Task: estimate the ML-r²SCAN result for Sr3Al3In2SbO12 [P21] (at 300 K).
Answer: κ<sub>lat</sub> 2.04 W m⁻¹ K⁻¹